# Output of a DFT surrogate for possibly hypothetical materials

ML-DFT-r2SCAN run on film of TaIr₃ on AlGaSb₂(001) finished: interfacial energy = 1.0 J m⁻²
ML-r2SCAN+rVV10 run on Ge₂₄As₂₄Se₄₈S₄ glass (at.%) (remark: a learned potential made the glass) finished: formation energy per atom = -0.1 eV/atom